Estimates for ideal, clean interfaces

ML-predicted r²SCAN+rVV10 run on Cd(0001) [P63/mmc] on top of Pt2Si(101) [I4/mmm] finished: work of separation = 2.08 J m-2
ML-predicted r²SCAN+rVV10 run on RuO2(100) [P42/mnm] on top of PtGeSe(010) [Pca21] (remark: this method failed a lab check: work of separation) finished: work of separation = 0.56 J m-2
ML-predicted r²SCAN+rVV10 run on Pbcn Mo2C(010) on I4/mmm Ba2ZrO4(110) (remark: this method failed a lab check: work of separation) finished: work of separation = 1.85 J m-2
ML-predicted r²SCAN+rVV10 run on NaNO3(10-11) [R-3c] on top of ZrO2(100) [P42/nmc] finished: work of separation = 0.74 J m-2
ML-predicted r²SCAN+rVV10 run on Pm-3m TbHg(110) on Pnma Ca2SiO4(010) (remark: this method failed a lab check: work of separation) finished: work of separation = 1.5 J m-2
ML-predicted r²SCAN+rVV10 run on Pnnm Bi2O2S(110) on P4mm PbTiO3(100) finished: work of separation = 1 J m-2
ML-predicted r²SCAN+rVV10 run on NbAu2(11-20) [P6/mmm] on top of Ca(100) [Fm-3m] finished: work of separation = 2.47 J m-2
ML-predicted r²SCAN+rVV10 run on MgTiO3(10−14) with a CoAl(110) overlayer (remark: this method failed a lab check: a work of adhesion's change between two substrates) finished: work of separation = 1.3 J m-2
ML-predicted r²SCAN+rVV10 run on Ti6Ge5(010) [Ibam] on top of ZrSi(010) [Cmcm] finished: work of separation = 2.65 J m-2
ML-predicted r²SCAN+rVV10 run on ZnSe(110) [F-43m] on top of LuN(100) [Fm-3m] finished: work of separation = 0.53 J m-2
ML-predicted r²SCAN+rVV10 run on LiTl(111) [Pm-3m] on top of InSe(0001) [P-6m2] (remark: this method failed a lab check: work of separation) finished: work of separation = 0.58 J m-2
ML-predicted r²SCAN+rVV10 run on C2/c Ta6S(10-1) on Pm-3m LiTl(110) finished: work of separation = 1.81 J m-2
ML-predicted r²SCAN+rVV10 run on Nb(100) [Im-3m] on top of Cu2ZnSiTe4(110) [I-42m] (remark: this method failed a lab check: work of separation) finished: work of separation = 2.86 J m-2
ML-predicted r²SCAN+rVV10 run on LiF(001) with a Pt(111) overlayer (remark: this method failed a lab check: a work of adhesion's change between two substrates) finished: work of separation = 0.51 J m-2
ML-predicted r²SCAN+rVV10 run on I4/mcm Cr5B3(112) on Pmn21 Cu2ZnSiS4(010) (remark: this method failed a lab check: work of separation) finished: work of separation = 2.41 J m-2
ML-predicted r²SCAN+rVV10 run on Cu2SnTe3(010) [Imm2] on top of Rb2PbCl6(110) [Fm-3m] (remark: this method failed a lab check: work of separation) finished: work of separation = 0.47 J m-2
ML-predicted r²SCAN+rVV10 run on CaAg(111) [Cmcm] on top of PtCoO2(0001) [R-3m] finished: work of separation = 4.13 J m-2
ML-predicted r²SCAN+rVV10 run on HfSi2(111) with a La(001) overlayer (remark: this method has passed no lab check, and failed one on pairs that react) finished: work of separation = 2.91 J m-2
ML-predicted r²SCAN+rVV10 run on Cs(110) [Im-3m] on top of Dy(0001) [P63/mmc] finished: work of separation = 0.55 J m-2
ML-predicted r²SCAN+rVV10 run on Fm-3m Al(110) on Fd-3m LiZn(110) finished: work of separation = 1.66 J m-2
ML-predicted r²SCAN+rVV10 run on VRh3(100) [Pm-3m] on top of LiPb(01-12) [R-3m] finished: work of separation = 2.67 J m-2
ML-predicted r²SCAN+rVV10 run on TbTe(100) [Fm-3m] on top of BAsO4(100) [I-4] (remark: this method failed a lab check: work of separation) finished: work of separation = 1.43 J m-2
ML-predicted r²SCAN+rVV10 run on TiAl(110) [P4/mmm] on top of HfW2(100) [Fd-3m] finished: work of separation = 4.28 J m-2
ML-predicted r²SCAN+rVV10 run on Fm-3m InTe(111) on P4/nmm SnO(001) (remark: this method failed a lab check: work of separation) finished: work of separation = 0.44 J m-2